Estimates from a network trained on simulations for real and hypothetical materials (not first-principles results):

## Al2CuPN4 (I-4)
ML-hybrid DFT (HSE06) results
electronic dielectric constant: 4.7

## Sn2CaMgAs4 (I-4)
ML-DFT (r2SCAN) results
electronic dielectric constant: 10

## SnSr4S5 (C2/m)
ML-DFT (r2SCAN) results
electronic contribution to the dielectric constant from r2SCAN: 5.3

## Ti2ZnBaN4 (R3)
ML-DFT (r2SCAN) results
electronic contribution to the dielectric constant from r2SCAN: 7.1

## V3SeF7 (C2/c)
ML-hybrid DFT (HSE06) results
electronic dielectric constant: 3.2

## PdK5Sb2 (R-3m)
ML-hybrid DFT (HSE06) results
electronic dielectric constant: 7.0

## Ti2Ga2O7 (P-3)
ML-DFT (r2SCAN) results
electronic contribution to the dielectric constant from r2SCAN: 4.7

## Al4GaAs5 (P-1)
ML-r2SCAN and r2SCAN+rVV10 results
electronic dielectric constant: 9